Surrogate-model predictions

With ML-hybrid DFT (HSE06), we obtain for a pair made of substitutional Re on the Ga site and substitutional Zn on the Ga site (Re_Ga–Zn_Ga) in wurtzite GaN (space group P6₃mc, No. 186) a binding energy of the complex (energy cost of separating the pair) for (Re_Ga–Zn_Ga)²⁺ from Re_Ga³⁺ + Zn_Ga⁻ of 1.4 eV.
With ML-hybrid DFT (HSE06), we obtain for In on Hf's site next to Na on Hf's site in monoclinic HfO2 (space group P21/c) a binding energy of the complex (energy cost of separating the pair) for (In_Hf–Na_Hf)⁺ from In_Hf⁰ + Na_Hf⁺ of 0.63 eV.